Machine-learning estimates for materials that may not exist

We ran ML-r²SCAN+rVV10 with HSE06 band edges on Li2CO3(001) covered by Ni(001) and found that its n-type barrier height is 3.75 eV.

We ran ML-r²SCAN+rVV10 with HSE06 band edges on MoO3(100) covered by Ta(110) and found that its n-type barrier height is 0.34 eV.

When CoAl(110) on NaCl(110) (rock salt structure) is calculated with ML-r²SCAN+rVV10 with HSE06 band edges, the n-type barrier height is 2.58 eV.

When Ni(001) on Li2SiO3(100) (lithium metasilicate structure) is calculated with ML-r²SCAN+rVV10 with HSE06 band edges, the n-type barrier height is 3.04 eV.

We ran ML-r²SCAN+rVV10 with HSE06 band edges on polar orthorhombic hafnia-type ZrO2(110) covered by Li(110) and found that its n-type barrier height is 0.92 eV.

We ran ML-r²SCAN+rVV10 with HSE06 band edges on Li2CO3(001) covered by Bi(0001) and found that its n-type barrier height is 3.75 eV.

When LiTaO3(10−10) covered by K(110) is calculated with ML-r²SCAN+rVV10 with HSE06 band edges, the n-type barrier height is 0.27 eV.

When KBr(110) covered by Pb(111) is calculated with ML-r²SCAN+rVV10 with HSE06 band edges, the n-type barrier height is 2.38 eV.

We ran ML-r²SCAN+rVV10 with HSE06 band edges on Ta3N5(011) covered by Au(001) and found that its n-type barrier height is 0.29 eV.

We ran ML-r²SCAN+rVV10 with HSE06 band edges on ZnWO4(010) covered by La(111) and found that its n-type barrier height is 0.41 eV.

When Co(0001) on SiC(110) (zinc blende structure) is calculated with ML-r²SCAN+rVV10 with HSE06 band edges, the n-type barrier height is 0.56 eV.

We ran ML-r²SCAN+rVV10 with HSE06 band edges on Nb(110) on BeAl2O4(101) (olivine structure) and found that its n-type barrier height is 3.97 eV.

We ran ML-r²SCAN+rVV10 with HSE06 band edges on La-terminated La2SiO5(010) covered by Mo(110) and found that its n-type barrier height is 1.98 eV.

When SrMoO4(001) covered by Os(0001) is calculated with ML-r²SCAN+rVV10 with HSE06 band edges, the n-type barrier height is 1.17 eV.

We ran ML-r²SCAN+rVV10 with HSE06 band edges on CaMoO4(001) covered by Rh(001) and found that its n-type barrier height is 1.03 eV.

When BaO(001) covered by Cd(0001) is calculated with ML-r²SCAN+rVV10 with HSE06 band edges, the n-type barrier height is 1.43 eV.

When Sr-terminated SrZrO3(101) covered by Ga(010) is calculated with ML-r²SCAN+rVV10 with HSE06 band edges, the n-type barrier height is 1.42 eV.

We ran ML-r²SCAN+rVV10 with HSE06 band edges on CaCO3(10−14) covered by Ag(001) and found that its n-type barrier height is 3.50 eV.

We ran ML-r²SCAN+rVV10 with HSE06 band edges on 4H-type SiC(11−20) covered by Na(110) and found that its n-type barrier height is 1.49 eV.

We ran ML-r²SCAN+rVV10 with HSE06 band edges on Na(110) on Y2SiO5(−111) (X2 oxyorthosilicate structure) and found that its n-type barrier height is 1.71 eV.

When LiYF4(112) covered by Rh(111) is calculated with ML-r²SCAN+rVV10 with HSE06 band edges, the n-type barrier height is 4.57 eV.

When Ce(001) on ZrO2-ended BaZrO3(001) (cubic perovskite structure) is calculated with ML-r²SCAN+rVV10 with HSE06 band edges, the n-type barrier height is 0.37 eV.

We ran ML-r²SCAN+rVV10 with HSE06 band edges on ZnF2(110) covered by Ta(110) and found that its n-type barrier height is 1.39 eV.

When rutile-type SiO2(100) covered by Pt(111) is calculated with ML-r²SCAN+rVV10 with HSE06 band edges, the n-type barrier height is 3.26 eV.

When CaTiO3(001) covered by Pd(111) is calculated with ML-r²SCAN+rVV10 with HSE06 band edges, the n-type barrier height is 0.75 eV.

When LaOBr(001) covered by TiAl(101) is calculated with ML-r²SCAN+rVV10 with HSE06 band edges, the n-type barrier height is 1.19 eV.

When BaO(001) covered by CuPd(110) is calculated with ML-r²SCAN+rVV10 with HSE06 band edges, the n-type barrier height is 1.80 eV.

We ran ML-r²SCAN+rVV10 with HSE06 band edges on Y2Si2O7(110) covered by Re(0001) and found that its n-type barrier height is 2.33 eV.

When Co(0001) on TiO2(001) (anatase structure) is calculated with ML-r²SCAN+rVV10 with HSE06 band edges, the n-type barrier height is 0.28 eV.

When Cr(110) on ZnGa2O4(001) (spinel structure) is calculated with ML-r²SCAN+rVV10 with HSE06 band edges, the n-type barrier height is 0.48 eV.

We ran ML-r²SCAN+rVV10 with HSE06 band edges on PbO(001) covered by Ir(001) and found that its n-type barrier height is 0.89 eV.

We ran ML-r²SCAN+rVV10 with HSE06 band edges on Nb2O5(111) covered by Ta(110) and found that its n-type barrier height is 0.27 eV.